Compound  Symmetry  Theory  Bulk elastic modulus [GPa]
Sc2ZrMn  Cmcm  ML-DFT (PBEsol)  84